Surrogate-model predictions.

1. Cu2RhTeSe2(010) in Imm2, #44: ML-r²SCAN E_surf 0.36 J m⁻²
2. interface of YScO3 with BaTi0.25Hf0.75O3, (001) orientation, at the in-plane lattice constant of BiScO3: an ML model of a dielectric-dependent hybrid + spin-orbit coupling (remark: this method failed a lab check) Ev(YScO3) - Ev(BaHf0.75Ti0.25O3) 0.27 eV
3. La2Pt3Si5 in Ibam, #72: ML-HSE estimated Eg 0.00 eV
4. Ra3CaPd4 in P2_1/m, #11: ML-r²SCAN bulk elastic modulus 33.3 GPa
5. CrNb3Se6(0001) in P6_322, #182: ML-RPBE ΔE_ads(CO) at the RPBE level -1.22 eV
6. ordered Cs0.75Rb0.25BeH3 in Amm2, #38: ML-r²SCAN estimated Eg 4.56 eV
7. La5Tl2 in C2/c, #15: ML-r²SCAN E_form -0.33 eV atom⁻¹
8. interface of β-Ga0.75Al1.25O3 with β-Al0.5In0.25Ga1.25O3, (010) orientation, at the in-plane lattice constant of β-Al0.75In0.5Ga0.75O3: an ML model of a dielectric-dependent hybrid + spin-orbit coupling (remark: this method failed a lab check) Ev(β-Al1.25Ga0.75O3) - Ev(β-Al0.5In0.25Ga1.25O3) -0.15 eV
9. 53B2O3·47Y2O3 glass: ML-r²SCAN (remark: a learned potential made the glass) ε(0) 11.1
10. ordered Na0.25Li0.75LuCd2Te4 in P-3m1, #164, substitutional Ca on the Na site, growth conditions giving the lowest defect formation energy: ML-r2SCAN+rVV10 with HSE06 band edges (remark: further charges may be stable) formation energy (EF = Eg/2) 0.00 eV
11. TaRu(101) on SrMg2Sb2(10-11), lattice match 2: ML-r2SCAN+rVV10 (remark: this method failed a lab check) work of interfacial separation 1.62 J m⁻²
12. C20H14CdN16S2 in P-1, #2: ML-r2SCAN+rVV10 estimated Eg 2.84 eV
13. Al2IrO6 in P42/mnm: ML-r²SCAN mean linear CTE at room temperature 4.7 ppm/K
14. 38.9Bi2O3·34.7HfO2·26.4TiO2 glass: ML-r2SCAN with HSE06's shift (remark: a learned potential made the glass; this method failed a lab check) estimated Tauc bandgap Eg 3.55 eV
15. SrAgSb2(001) in Pnma, #62: ML-RPBE ΔE_H (RPBE) 0.12 eV
16. Y4ZnN2S(21-31) in P-6m2, #187: ML-r²SCAN vacuum work function 2.82 eV